Estimated by a model fitted to DFT

We ran ML-r²SCAN+rVV10 on TaB2(10-11) (P6/mmm) on Hf2S(0001) (P63/mmc) and found that its work per unit area to separate the interface into two free surfaces is 4.4 J/m^2.
When Mo(110) bonded to valentinite-type Sb2O3(100) is calculated with ML-r²SCAN+rVV10 (remark: this method failed a lab check: a work of adhesion's change between two substrates), the reversible work per unit area to separate the interface into two free surfaces is 0.87 J/m^2.
When ScSi(010) (Cmcm) on BN(110) (F-43m) is calculated with ML-r²SCAN+rVV10 (remark: this method failed a lab check: work of separation), the work per unit area to separate the interface into two free surfaces is 1.94 J/m^2.
We ran ML-r²SCAN+rVV10 on SrTiO3(110) (Pm-3m) on GaAs(100) (F-43m) and found that its work per unit area to separate the interface into two free surfaces is 0.76 J/m^2.